Surrogate-model predictions

Compound & Functional & Remark & Result \\
\hline
anti-anatase-structured Mo₂N (100)–Hf (0001) interface & ML-predicted r²SCAN+rVV10 & this method has passed no lab check, and failed one on pairs that react & work of interfacial separation per unit area 4.24 J/m² \\
P-421c Pd4S(100) on P42/mnm MoO2(101) & ML-predicted r²SCAN+rVV10 & - & interface separation energy 2.36 J/m² \\
K-terminated cubic perovskite-structured KMgF₃ (001)–Ga (010) interface & ML-predicted r²SCAN+rVV10 & this method failed a lab check: a work of adhesion's change between two substrates & work of interfacial separation per unit area 0.3 J/m² \\
C2/m CuNbO3(110) on I4/mmm La2O2Te(101) & ML-predicted r²SCAN+rVV10 & - & interface separation energy 0.9 J/m² \\
P4/nmm SmSF(001) on P212121 As2O5(100) & ML-predicted r²SCAN+rVV10 & - & interface separation energy 0.97 J/m² \\
NaCl-type NdSb (100) grown on wurtzite-derived Mg₂PN₃ (100) & ML-predicted r²SCAN+rVV10 & this method failed a lab check: work of separation & interface separation energy 0.72 J/m² \\
TiO₂ (101) (anatase type)–Os (0001) interface & ML-predicted r²SCAN+rVV10 & this method failed a lab check: a work of adhesion's change between two substrates & work of interfacial separation per unit area 1.23 J/m² \\
P-3m1 Ge2Sb2Te5(0001) on P63mc CdSe(10-10) & ML-predicted r²SCAN+rVV10 & - & interface separation energy 0.34 J/m² \\
α-W (100) grown on hexagonal LiO (101̄2) & ML-predicted r²SCAN+rVV10 & this method failed a lab check: work of separation & interface separation energy 7.17 J/m² \\
cubic Ca (100) grown on hexagonal NbSi₂ (101̄0) & ML-predicted r²SCAN+rVV10 & - & interface separation energy 2.24 J/m² \\
cubic Sr₃SnO (110) grown on orthorhombic NaAlF₄ (010) & ML-predicted r²SCAN+rVV10 & this method failed a lab check: work of separation & interface separation energy 0.58 J/m² \\
Fm-3m Cu(110) on P4/mmm TiAlN2(110) [rock salt (100)] & ML-predicted r²SCAN+rVV10 & - & interface separation energy 1.79 J/m² \\
hexagonal MnSb (101̄0) grown on tetragonal Si₃Ge (210) [diamond structure (310)] & ML-predicted r²SCAN+rVV10 & this method failed a lab check: work of separation & interface separation energy 1.82 J/m² \\
fluorite-structured CoSi₂ (111)–CoAl (110) interface & ML-predicted r²SCAN+rVV10 & this method has passed no lab check, and failed one on pairs that react & work of interfacial separation per unit area 3.65 J/m² \\
cubic Laves phase NdMg₂ (100) grown on face-centered cubic Rh (100) & ML-predicted r²SCAN+rVV10 & - & interface separation energy 4.11 J/m² \\
P63/mmc Ti2AlN(0001) on Pm-3m VIr3(111) & ML-predicted r²SCAN+rVV10 & - & interface separation energy 5.82 J/m² \\